# Approximate values from a learned model for possibly hypothetical materials (not simulated directly)

Crystal, Space group, Case, Method, Remark, Result
orthorhombic Ag3Au2Zn, No. 65, -, ML-DFT (r2SCAN), -, plasma frequency 8.00 eV
Co2MnSi (110) on top of Si (100), -, -, ML-r2SCAN+rVV10, this method failed a lab check, work of separation 3.13 J/m²
monolayer MoSe2 on Y(0001), -, -, ML-r2SCAN+rVV10, -, unrelaxed work of separation 2.04 J/m²
cubic BeGaB, No. 216, (110) face, ML-DFT (r2SCAN), -, work function 4.47 eV
orthorhombic Ba3LaSi3Te9, No. 62, -, ML-r2SCAN+rVV10, -, predicted band gap 1.29 eV
monoclinic AlSi8SbTeAs, No. 6, -, ML-r2SCAN+rVV10, -, shear modulus 29.7 GPa
tetragonal AgHg2InS4, No. 121, -, ML-HSE06+SOC, -, mean electron mass 0.090 electron masses
monoclinic Mg6Cu7, No. 12, (100) face, ML-RPBE, -, adsorption energy of CO by RPBE -0.50 eV